BaB2O4 (space group Pmmn) was studied in ML-r²SCAN, where its formation enthalpy equals -2.9 eV per atom.
CaPdBi2 (space group P4/nmm) was studied in ML-r²SCAN, where its modulus of rigidity equals 18 GPa.
amorphous SiO$_2$–La$_2$O$_3$–TiO$_2$ (67.9 mol% SiO$_2$, 23.5 mol% La$_2$O$_3$, 8.6 mol% TiO$_2$) was studied in an ML model of a learned potential, where its mass density equals 4.0 g/cm^3.
an In$_x$Ga$_{1-x}$As (x = 0.6875)/GaAs$_{1-x}$Sb$_x$ (x = 0.25) heterostructure, strained to GaP (001) was studied in ML-HSE06 + spin-orbit coupling (remark: this method failed a lab check), where its valence band discontinuity ΔE$_v$ (positive if higher in In$_{0.6875}$Ga$_{0.3125}$As) equals -0.2 eV.